Machine-learning estimates, not calculations

estimated r2SCAN+rVV10 gives a cubic TiPtSn(110)/cubic C(110) stack an ideal work of separation of 3.75 J/m2.